A fitted model's guesses for materials that may not exist (not simulated directly):

With ML-r2SCAN meta-GGA, we obtain for a dilute Hf impurity in face-centered cubic aluminum a heat of solution from its element of -1.09 eV.

With ML-r2SCAN meta-GGA, we obtain for monoclinic Ba₆CuNb₆O₃₀Pa₃Rb₂ (No. 10) a shear modulus of 44.5 GPa.